Q: What does ML-HSE06 give for FrCu3S2 [P-3m1]?
A: The estimated E_gap is 2.65 eV.

Task: estimate the ML-HSE06 result for monoclinic Ba6ScAl4IrO15 [Pc].
Answer: estimated E_gap 3.27 eV

Q: What does ML-HSE06 give for Ba3In2Te6 [C2/c]?
A: The estimated E_gap is 2.10 eV.

Q: What does ML-HSE06 give for orthorhombic YAgOTe [Pcca]?
A: The estimated E_gap is 2.14 eV.

Task: estimate the ML-HSE06 result for monoclinic Pb2Ge(SeO3)4 [P21/c].
Answer: estimated E_gap 4.84 eV

Q: What does ML-G0W0 with spin-orbit coupling give for monoclinic Ca4Zn4Te5SeO2 [Cm]?
A: The estimated E_gap is 2.90 eV.

Q: What does ML-HSE06 give for hexagonal Sr4CuAsS3 [P63/mmc]?
A: The estimated E_gap is 1.28 eV.

Q: What does ML-HSE06 give for orthorhombic Cu5FeRh6O13 [Pmn21]?
A: The estimated E_gap is 1.99 eV.

Q: What does ML-G0W0 with spin-orbit coupling give for monoclinic Sr3La3Si20Ag3Te3S45 [C2/c]?
A: The estimated E_gap is 3.02 eV.

Q: What does ML-HSE06 give for orthorhombic Sc6PtSe2S2 [Cmcm]?
A: The estimated E_gap is 0.00 eV.

Q: What does ML-HSEsol give for trigonal CeTh2Pt2AgBi3 [P3m1]?
A: The estimated E_gap is 0.40 eV.

Task: estimate the ML-HSE06 result for monoclinic K3Lu(SbO4)2 [P21/m].
Answer: estimated E_gap 4.09 eV

Q: What does ML-HSE06 give for orthorhombic RbInAsTe [Cmcm]?
A: The estimated E_gap is 1.19 eV.

Q: What does ML-DD-r2SCANH with spin-orbit coupling give for Sb2O2(Se2O5)(SeO3)2 [P1]?
A: The estimated E_gap is 5.22 eV.

Q: What does ML-HSE06 give for monoclinic AgYb(CO3)2 [C2/c]?
A: The estimated E_gap is 3.16 eV.

Q: What does ML-HSE06 give for NaY(SO4)2 [P-1]?
A: The estimated E_gap is 7.66 eV.